These notes report only estimates from a machine-learned model of what the named methods would give, not calculations or measurements. Some random noise has been added.

The short answer is that the ML-predicted HSE06 pairing energy (isolated neutral defects minus neutral pair, positive if bound) for the nearest-neighbour pair of substitutional F on the O site and the Pd interstitial in rutile TiO2 is -0.4 eV.
For a substitutional Au atom next to Zn at a site normally held by Si in Si (Fd-3m), the defect-pair binding energy (all species neutral, positive for attraction) at the ML-predicted HSE06 level of theory is 1.0 eV.
The neutral binding energy (referenced to the two isolated neutral defects, positive if pairing is favoured) obtained with ML-predicted HSE06 for a defect pair in Si2N2O with the P-on-O substitution next to interstitial Ag is about 4.1 eV.
The ML-predicted r2SCAN result for the interface segregation energy (referenced to the dopant inside the semiconductor, negative if the best interface site attracts it) of the N_i defect at the buried interface of alpha-FeSi2-covered Si(001) (remark: an idealized interface) is -1.2 eV.
In the ML-predicted r2SCAN description of In on the Si sublattice at the interface of Si(110) with an overlayer of GdSi (remark: an idealized interface), the interfacial dopant segregation energy is about -1.5 eV.
The pairwise binding energy for the Be-on-Ge substitution immediately neighbouring Y occupying one Si site in SiGe (remark: all defects neutral), according to ML-predicted HSE06, is 1.8 eV.
Within the ML-predicted HSE06 approximation, the attachment energy (one extra neutral interstitial joining a neutral cluster, positive if bound) for an interstitial Zr atom held at a vacancy decorated with two Ge on adjacent substitutional sites in silicon takes the value about 2.9 eV.
For the neutral-state binding energy of an interstitial W atom directly beside a single Mn interstitial in zinc-blende BAs, ML-predicted HSE06 yields about 1.3 eV.
